Surrogate-model predictions

formula & symmetry & system & functional & remark & result \\
\hline
zinc-blende GaP & - & interstitial chlorine beside zinc substituting for gallium & ML-estimated HSE06 & shallow levels aren't counted & depth of the 0/-1 level below the CBM 0.7 eV \\
argutite (GeO2) & - & La_Ge-K_i pair & ML-HSE06 & shallow levels aren't counted & depth of the +1/0 level below the CBM 3.15 eV \\
zinc-blende AlAs & - & nearest-neighbor pair of lithium at an aluminum site and gallium replacing an arsenic atom & estimated HSE06 & shallow levels aren't counted & +1/0 transition level relative to the CBM (downward) 1.73 eV \\
α-quartz SiO2 & P3221 & Be on Si's site next to S on O's site & estimated HSE06 & shallow levels aren't counted & 0/-1 transition level relative to the CBM (downward) 3.81 eV \\
4H-SiC & - & nearest-neighbour configuration of a single Cr interstitial and As on the Si sublattice & ML-HSE06 & shallow levels aren't counted & transition level below conduction band (+1/0) 0.67 eV \\
silicon & - & Lu on Si's site next to interstitial C & estimated HSE06 & shallow levels aren't counted & ε(+2/+1) measured down from the conduction band edge 1.12 eV \\
cubic CaF2 & - & C_Ca-N_F complex & estimated HSE06 & shallow levels aren't counted & transition level below conduction band (-2/-4) 1.55 eV \\
β-Ga2O3 & - & 1NN complex of a single Be atom replacing Ga with substitutional Mo on the Ga site & estimated HSE06 & shallow levels aren't counted & +2/+1 transition level relative to the CBM (downward) 2.39 eV \\
zinc-blende BAs & - & vacancy left by a missing B atom immediately neighbouring a single Mg atom replacing B & ML-estimated HSE06 & shallow levels aren't counted & distance of the -2/-3 level below the conduction band 0.18 eV \\
baddeleyite (ZrO2) & - & V_O-Cr_i pair & estimated HSE06 & shallow levels aren't counted & energy of the +4/+3 transition below the conduction band bottom 2.95 eV \\
wurtzite BeO & - & interstitial Cl atom immediately neighbouring N at a site normally held by O & estimated HSE06 & shallow levels aren't counted & distance of the -2/-4 level below the conduction band 0.09 eV \\
diamond & - & I_C-N_i pair & estimated HSE06 & shallow levels aren't counted & distance of the +1/0 level below the conduction band 1.98 eV \\